According to ML-r2SCAN, an OsBaRb<sub>2</sub>O<sub>6</sub>(11-20) slab (R-3) (from the bulk band edges) has a VBM depth below vacuum of 5.49 eV.
According to ML-HSE06 with spin–orbit coupling, the junction between GaAs<sub>1−x</sub>P<sub>x</sub> (x = 0.875) and Al<sub>0.5</sub>Ga<sub>0.5</sub>As<sub>0.75</sub>Sb<sub>0.25</sub>, strained to GaAs (110) (remark: this method failed a lab check) has a barrier height for holes going from GaAs<sub>0.125</sub>P<sub>0.875</sub> to Al<sub>0.5</sub>Ga<sub>0.5</sub>As<sub>0.75</sub>Sb<sub>0.25</sub> of -0.46 eV.
According to ML-r2SCAN, Mg3Hf4N8 (R-3m) has an unscreened plasma frequency of 2.40 eV.
At the ML-G0W0 with spin-orbit coupling level, Sn<sub>2</sub>In<sub>2</sub>Se<sub>7</sub> (P4<sub>1</sub>2<sub>1</sub>2) shows an estimated energy band gap of 1.46 eV.
According to ML-DD-RSH-CAM, a V<sub>I</sub> center in Rb<sub>3</sub>OI (Pm-3m) (remark: further charges may be stable) has a (0/+) donor level above the valence band of 2.01 eV.
At the ML-HSE06 with spin–orbit coupling level, the junction between Ge and AlAs<sub>0.375</sub>P<sub>0.5625</sub>Sb<sub>0.0625</sub>, strained to GaAs (110) (remark: this method failed a lab check) shows a barrier height for holes going from Ge to AlAs<sub>0.375</sub>P<sub>0.5625</sub>Sb<sub>0.0625</sub> of 1.26 eV.
At the ML-HSE06 level, amorphous Ge<sub>51</sub>As<sub>10</sub>S<sub>39</sub> (at.%) (remark: a learned potential made the glass) shows an estimated band gap excluding tail states of 1.77 eV.
At the ML-r2SCAN level, sodium yttrium borohydride (Cmcm) shows an effective mass of electrons of 1.51 m_0.
According to ML-r2SCAN with HSE06 band edges, a N<sub>i</sub> center in Si<sub>3</sub>O<sub>4</sub>N<sub>2</sub>H<sub>2</sub> (I-42d) (growth conditions most conducive to defect formation) (remark: further charges may be stable) has a defect formation energy E^f for a mid-gap Fermi level of 4.64 eV.
According to ML-r2SCAN+rVV10, NaC6H3O5N2·H2O (C2) has an effective mass of electrons of 4.8 m_0.
At the ML-r2SCAN+rVV10 with HSE06 band edges level, YGe<sub>3</sub>(010) (Cmcm)/Zr<sub>2</sub>N<sub>2</sub>Se(103) (I4/mmm) (remark: this method failed a lab check) shows an E<sub>c</sub> − E<sub>F</sub> at the interface of 0.05 eV.
According to ML-r2SCAN, the (001) surface of ErTi3Co6Cu2 (C2/m) has a workfunction of 3.48 eV.
According to ML-r2SCAN, molybdenum containing dissolved vanadium at 400 kelvin has a grain boundary segregation free energy of -0.05 eV.
At the ML-HSE06 with spin–orbit coupling level, the junction between In<sub>0.125</sub>Al<sub>0.25</sub>Ga<sub>0.625</sub>Sb and InAs, strained to AlSb (001) (remark: this method failed a lab check) shows a barrier height for holes going from In<sub>0.125</sub>Al<sub>0.25</sub>Ga<sub>0.625</sub>Sb to InAs of 0.44 eV.
According to ML-r2SCAN+rVV10, amorphous Ti<sub>16</sub>C<sub>54</sub>N<sub>17</sub>H<sub>13</sub> (at.%, density 1.980 g/cm³) (remark: a learned potential made the glass) has an energy of formation of -0.26 eV atom⁻¹.
At the ML-r2SCAN level, a V<sub>2</sub>FH(0001) slab (R-3m) shows a surface formation energy of 0.35 J/m^2.
According to ML-r2SCAN, an AuTc/HfO<sub>2</sub> gate stack (remark: a learned potential made the glass) has a work per unit area to separate the interface without relaxation of 0.78 J/m^2.
At the ML-r2SCAN level, ScAu2Al2 (I4/mmm) shows an E<sub>f</sub> of -0.60 eV atom⁻¹.
At the ML-r2SCAN level, the (110) surface of Ho3Rh6Ga2 (Im-3m) shows a ΔE_F* (r2SCAN) of -2.46 eV.
According to ML-r2SCAN, Sn<sub>2</sub>Ag<sub>2</sub>Y (P4/nmm) has a B<sub>0</sub> of 76 GPa.
According to ML-r2SCAN, PbNaClF<sub>2</sub> (Cmcm) has an effective mass of electrons of 0.71 m_0.
At the ML model of a dielectric-dependent hybrid with spin–orbit coupling level, the junction between SrHf<sub>x</sub>Sn<sub>1−x</sub>O<sub>3</sub> (x = 0.5) and BaHf<sub>x</sub>Sn<sub>1−x</sub>O<sub>3</sub> (x = 0.5), strained to Ba<sub>0.5</sub>Pb<sub>0.5</sub>HfO<sub>3</sub> (001) (remark: this method failed a lab check) shows a barrier height for electrons going from SrHf<sub>0.5</sub>Sn<sub>0.5</sub>O<sub>3</sub> to BaHf<sub>0.5</sub>Sn<sub>0.5</sub>O<sub>3</sub> of 0.16 eV.
At the ML model of the study of adsorption in HSE06 (starting from r2SCAN's structures) level, a fcc copper(110) slab shows a hybrid-DFT (HSE06) adsorption energy for *H of -0.21 eV.
According to ML-r2SCAN+rVV10 with HSE06 band edges, a CaIr<sub>2</sub>P<sub>2</sub>(10-10) (P3<sub>2</sub>21)/TiO<sub>2</sub>(100) (P4<sub>2</sub>/mnm) stack has a barrier height for holes going from CaIr<sub>2</sub>P<sub>2</sub> to TiO<sub>2</sub> of 2.97 eV.
At the ML-r2SCAN level, Zr in Ru at 900 K shows a grain boundary segregation free energy of -0.60 eV.
At the ML-r2SCAN with hybrid band edges level, amorphous Si1O1.22N0.52 on InGaSb2 (remark: a learned potential made the glass; this method failed a lab check) shows a conduction band offset (Si<sub>1</sub>O<sub>1.22</sub>N<sub>0.52</sub> relative to InGaSb<sub>2</sub>) of 4.02 eV.
At the ML-r2SCAN+rVV10 level, Ti(0001) (P6<sub>3</sub>/mmc) on top of Sb<sub>2</sub>S<sub>3</sub>(100) (Pnma) (remark: this method failed a lab check) shows a separation work of 3.55 J/m^2.
According to ML-r2SCAN, EuGeSbO<sub>6</sub> (P312) has an effective mass of electrons of 10.6 m_0.
At the ML-r2SCAN level, Ca6CuIn3 (P21/m) shows an E<sub>f</sub> of -0.36 eV atom⁻¹.
At the ML-r2SCAN+rVV10 with HSE06 band edges level, Al(001) on Ta3N5(011) (pseudobrookite structure) shows an E<sub>c</sub> − E<sub>F</sub> at the interface of 0.06 eV.
According to ML-r2SCAN, amorphous Ag57Ti17Sr17B9 oxide (remark: a learned potential made the glass) has an ε<sub>s</sub> of 16.0.
According to ML-r2SCAN+rVV10, Bi6H8PbC6O4 (P4mm) has an elastic shear modulus of 17.2 GPa.